Machine-learning estimates, not calculations

We ran ML-estimated HSE06 on chlorine in place of one sulfur atom next to a Ge_Mo substitution in bulk 2H-MoS2 and found that its reaction energy gain for Cl_S(+1) + Ge_Mo(-2) → Cl_S–Ge_Mo(-1) is 1.38 eV.

We ran estimated HSE06 on the F_O-Sc_Zn complex in wurtzite ZnO and found that its binding energy in the neutral charge state is -0.66 eV.

We ran ML-predicted HSE06 on substitutional gallium on the aluminum sublattice next to a Ta_Al substitution in zinc-blende AlAs and found that its complex binding energy, Ga_Al(0) + Ta_Al(+2) → Ga_Al–Ta_Al(+2) is 0.02 eV.

When interstitial Li and substitutional Lu on the Zr site side by side in m-ZrO2 is calculated with ML-HSE06, the binding energy (attraction positive) for Lu_Zr(0) + Li_i(+1) → Lu_Zr–Li_i(+1) is 0.13 eV.

We ran ML-predicted HSE06 on C on Ga's site next to Te on N's site in wurtzite GaN and found that its binding energy of the pair in charge state +2 is 1.06 eV.

When the B_Ga-Ga_O pair in β-Ga2O3 is calculated with estimated HSE06, the energy released by the reaction B_Ga(0) + Ga_O(0) → B_Ga–Ga_O(0) is 1.37 eV.

When the Zn_Si-Cr_i pair in β-Si3N4 is calculated with surrogate HSE06, the pair binding energy for a Fermi level at the valence band's top is 2.45 eV.

We ran ML-HSE06 on La substituting for Hf adjacent to P on the Hf sublattice in polar orthorhombic HfO2 and found that its fixed-charge binding energy for La_Hf(-1) + P_Hf(-3) → La_Hf–P_Hf(-4) is 0.11 eV.

We ran ML-estimated HSE06 on Lu occupying one Zr site next to Ti substituting for Zr in HfZrO4 [Pc] (an ordered alloy) and found that its binding energy (positive if they attract) (Lu_Zr(-1) + Ti_Zr(-2) → Lu_Zr–Ti_Zr(-3)) is -0.27 eV.

We ran ML-estimated HSE06 on the K_B-Ta_B pair in BN [F-43m] and found that its binding energy (attraction positive) for K_B(-1) + Ta_B(+2) → K_B–Ta_B(+1) is 2.31 eV.

When the V_O-H_i complex in orthorhombic Si2N2O is calculated with estimated HSE06, the fixed-charge binding energy (q = +3) is -1.08 eV.

We ran estimated HSE06 on the first-neighbour pair formed by Be occupying one In site and Ge on the In sublattice in bixbyite In2O3 [Ia-3] and found that its energy gain upon Be_In(-1) + Ge_In(+1) → Be_In–Ge_In(0) is 0.44 eV.

We ran ML-estimated HSE06 on chlorine substituting for phosphorus next to zinc substituting for gallium in zinc-blende GaP [F-43m] and found that its complex binding energy for total charge +1 is 1.17 eV.

When the first-neighbour pair formed by In on the Ge sublattice and the Se-on-Ge substitution in germanium is calculated with ML-HSE06, the binding energy at E_F = the valence band's top is 1.11 eV.

We ran ML-HSE06 on Ge on the Ca site paired with Si substituting for Ca in fluorite CaF2 and found that its binding energy (attraction positive) for Ge_Ca(0) + Si_Ca(+2) → Ge_Ca–Si_Ca(+2) is 1 eV.

We ran estimated HSE06 on a Li atom at an interstitial site beside C replacing an O atom in α-quartz SiO2 and found that its binding energy of the pair in charge state -1 is 3.11 eV.

We ran ML-HSE06 on the nearest-neighbour pair of Bi on the Si sublattice and a single Ag atom replacing Si in Si-I and found that its binding energy associated with Ag_Si(-1) + Bi_Si(0) → Ag_Si–Bi_Si(-1) is 1.21 eV.

When P substituting for Si beside Bi replacing a Si atom in 4H-SiC [P63mc] is calculated with ML-HSE06, the complex binding energy, Bi_Si(+1) + P_Si(+1) → Bi_Si–P_Si(+2) is -0.39 eV.

When the As_Ga substitutional defect immediately neighbouring a vacancy left by a missing Ga atom in zinc-blende GaAs is calculated with ML-predicted HSE06, the reaction energy gain for As_Ga(+2) + v_Ga(-2) → As_Ga–v_Ga(0) is 1.36 eV.

When Te substituting for O next to the Hf_Al substitutional defect in theta-Al2O3 [C2/m] is calculated with ML-HSE06, the fixed-charge binding energy for Hf_Al(+1) + Te_O(0) → Hf_Al–Te_O(+1) is 0.25 eV.

When the Ga_Ge-W_Ge pair in rutile GeO2 is calculated with estimated HSE06, the charge-neutral pair binding energy is 3.59 eV.

When Sn on the La sublattice next to C substituting for O in rhombohedral LaAlO3 is calculated with estimated HSE06, the binding energy (positive if they attract) (C_O(-2) + Sn_La(-1) → C_O–Sn_La(-3)) is 0.38 eV.

When a complex of Al substituting for C and a Fe atom at an interstitial site in C [Fd-3m] is calculated with ML-predicted HSE06, the complex binding energy with E_F at the valence band's top is 2.3 eV.

When C on Al's site next to interstitial Be in w-AlN is calculated with surrogate HSE06, the energy lowering upon pairing, C_Al(+1) + Be_i(0) → C_Al–Be_i(+1) is 3.33 eV.

When the Sn-on-Mg substitution immediately neighbouring Ti occupying one Mg site in B1 MgO is calculated with surrogate HSE06, the pair binding energy at total charge -1 is 0.45 eV.

When In at a Ce site beside In on the Ce site in ceria (CeO2) [Fm-3m] is calculated with estimated HSE06, the binding energy (positive if they attract) (between neutral defects) is 1 eV.

We ran ML-predicted HSE06 on a nearest-neighbor pair of a H atom at an interstitial site and a Sb_Si substitution in zinc-blende SiGe (an ordered alloy) and found that its binding energy associated with Sb_Si(+1) + H_i(-1) → Sb_Si–H_i(0) is 0.55 eV.

We ran ML-predicted HSE06 on Ba in place of one Ti atom paired with Na replacing a Ti atom in rutile TiO2 and found that its binding energy (attraction positive) for Ba_Ti(0) + Na_Ti(-1) → Ba_Ti–Na_Ti(-1) is 1.1 eV.

When P at a site normally held by In and the Ga_P substitutional defect side by side in zinc-blende InP [F-43m] is calculated with ML-HSE06, the binding energy (positive if they attract) (Ga_P(0) + P_In(+2) → Ga_P–P_In(+2)) is 1.26 eV.

We ran ML-predicted HSE06 on a Cd_Zr substitution paired with a Nb atom occupying a Si site in zircon, ZrSiO4 and found that its neutral binding energy is 4.44 eV.

When Be on Cd's site next to N on Te's site in sphalerite-type CdTe is calculated with ML-HSE06, the binding energy (Fermi level at the conduction band's bottom) is -0.21 eV.

We ran ML-predicted HSE06 on a nearest-neighbor pair of magnesium at an yttrium site and aluminum on the yttrium site in bixbyite Y2O3 and found that its binding energy associated with Al_Y(+1) + Mg_Y(0) → Al_Y–Mg_Y(+1) is 0.86 eV.